Estimates, from a fitted model

For each compound: ML-estimated band gap [eV]; ML-estimated bulk modulus [GPa]
Tl2ZnGeS4: 2.38 30.4
Pb₀.₄S₀.₃Ba₀.₃Mo₀.₉₈W₀.₀₂O₄: 2.87 53
Cs₃Sb₀.₁₅Bi₁.₈₅Cl₉: 3.06 13.8
Si₀.₀₅Sb₀.₉₅NbS₄ [R3m]: 1.31 35.1
Mg₃As₁.₈P₀.₂: 1.78 55
SrGa₁.₉₅Al₀.₀₅Te₄: 1.12 27.0
LiGaGe₁.₈Si₀.₂Se₆: 2.47 31.6
Tl₄(TaSe₅)₃: 1.08 22.4
Cd₀.₉₉Ge₀.₀₁As₂: 1.03 44.0
SbIO: 2.27 25.8
SrP₂H₆O₇: 7.86 33.7
CsC₂N₃: 5.47 18.0
Rb₁.₆₇N₀.₃₃H₀.₄₈TeCl₆ [Fm3̄m]: 2.61 14.0
C3FeN3Zn: 3.91 45.1
CsCe₂CuTe₁.₆Se₂.₄ [Cmcm]: 1.40 32.1
KCeTe2: 2.02 27.1
Ni₄TeO₅: 2.36 144
Sr₀.₃₉Cu₀.₆₁TiO₃: 2.01 174
Na₂PdO₃: 1.50 97
In₁₃Na₃S₂₁: 2.26 61
Gd₀.₆₇Mn₁.₃₃O₃: 1.57 151
H₁₅IrPt₀.₈Mn₀.₂N₅Cl₅: 2.42 19.9
Mg₂SiTe₂Se₂ [P2₁/m]: 2.13 37.6
Tl2Ni3O4: 1.74 59
Na0.49Li0.01GePb1.75S4: 2.06 32.8
K0.89Cs0.11Cl: 8.23 17.7
PdHg₀.₉₆H₀.₀₄O₃ [Pnma]: 1.34 141
RbY₂CuSe₄: 1.67 48.5
Na₂Mo₂Se₂O₁₁: 3.47 40.0
Li₂Mn₃As₄Se₄O₂₂: 3.77 55
InSeBr₇: 2.50 10.7
Pb₀.₄Ca₀.₃Sr₀.₂₉₄Ba₀.₀₀₆MoO₄: 3.50 73